{"compound": "PrMn5Ge", "space_group": "P63/mmc", "method": "ML-r²SCAN", "DOS at the Fermi level [per eV per atom]": 0.7}